Estimated by a model fitted to DFT

According to estimated r2SCAN+rVV10, Pm-3m BaNbO3(100) grown on Fm-3m MgO(100) (remark: this method failed a lab check: work of separation) has an ideal work of separation of 2.1 J m⁻².
At the estimated r2SCAN+rVV10 level, Im-3m Mo(110) on Pnma AlO2H(100) (remark: this method failed a lab check: work of separation) shows an ideal work of separation of 0.7 J m⁻².
According to estimated r2SCAN+rVV10, P41212 Ti5Si4(100) grown on P-3m1 Sm2O2S(0001) (remark: this method failed a lab check: work of separation) has an ideal work of separation of 2.2 J m⁻².
At the estimated r2SCAN+rVV10 level, Cmcm NiB(111) grown on P4/nmm InBi(001) shows an ideal work of separation of 0.8 J m⁻².
At the estimated r2SCAN+rVV10 level, Pnma NiGe(001) grown on I4/m Nb5Te4(100) shows an ideal work of separation of 0.6 J m⁻².
According to estimated r2SCAN+rVV10, Pm-3m CoAl(110) grown on P6/mmm TaB2(10-11) has an ideal work of separation of 3.3 J m⁻².
According to estimated r2SCAN+rVV10, Pmmn CuTe(001) grown on P6422 TaSi2(10-11) has an ideal work of separation of 1 J m⁻².
According to estimated r2SCAN+rVV10, the N-terminated Ti3AlN(111)/Rh(001) interface (remark: this method has passed no lab check, and failed one on pairs that react) has an ideal work of separation of 4.7 J m⁻².
At the estimated r2SCAN+rVV10 level, Fm-3m Ac(111) grown on P-6m2 WN(10-12) shows an ideal work of separation of 3.1 J m⁻².
At the estimated r2SCAN+rVV10 level, P63/mcm Zr5Si3(0001) grown on Pnma CoB(001) shows an ideal work of separation of 4.1 J m⁻².
According to estimated r2SCAN+rVV10, Im-3m Li(100) on Fm-3m Co2MnGa(111) has an ideal work of separation of 2.7 J m⁻².
At the estimated r2SCAN+rVV10 level, the NiSi(111)/Mo(110) interface (remark: this method has passed no lab check, and failed one on pairs that react) shows an ideal work of separation of 4.3 J m⁻².
At the estimated r2SCAN+rVV10 level, P63/mmc C(0001) grown on Imma Zn2SnO4(001) [spinel (100)] (remark: this method failed a lab check: work of separation) shows an ideal work of separation of 0.4 J m⁻².
At the estimated r2SCAN+rVV10 level, Pm-3m LaPd3(100) grown on I4/mcm TlInSe2(211) (remark: this method failed a lab check: work of separation) shows an ideal work of separation of 1.6 J m⁻².
At the estimated r2SCAN+rVV10 level, Fm-3m Rh(111) grown on Pm-3n Mo3Ge(100) shows an ideal work of separation of 4.6 J m⁻².
According to estimated r2SCAN+rVV10, C2/m NbSb2(20-1) grown on Pm-3m MgAg(100) has an ideal work of separation of 1.7 J m⁻².
At the estimated r2SCAN+rVV10 level, P-3m1 SrZn2P2(10-11) grown on Pmc21 AlGaN2(010) [wurtzite (10-10)] shows an ideal work of separation of 1.1 J m⁻².
At the estimated r2SCAN+rVV10 level, Cmcm BaPd(010) grown on I4/mmm BaO2(110) (remark: this method failed a lab check: work of separation) shows an ideal work of separation of 0.5 J m⁻².
According to estimated r2SCAN+rVV10, P4/mmm NbIr(110) grown on F-43m AlAs(110) (remark: this method failed a lab check: work of separation) has an ideal work of separation of 2.7 J m⁻².
At the estimated r2SCAN+rVV10 level, F-43m GaP(100) grown on C2/c Ta2O5(110) shows an ideal work of separation of 1 J m⁻².
At the estimated r2SCAN+rVV10 level, P63/mmc TiSe(10-10) grown on Fm-3m Li3Sb(110) (remark: this method failed a lab check: work of separation) shows an ideal work of separation of 1.1 J m⁻².
At the estimated r2SCAN+rVV10 level, Fm-3m NbC(100) grown on Fm-3m PtIn2(111) shows an ideal work of separation of 1.4 J m⁻².
According to estimated r2SCAN+rVV10, Pbcn AlTaO4(010) grown on Fm-3m Rb2O(110) has an ideal work of separation of 1.6 J m⁻².
According to estimated r2SCAN+rVV10, Pm-3m KMgF3(100) on P4/nmm LaCuOSe(101) has an ideal work of separation of 0.9 J m⁻².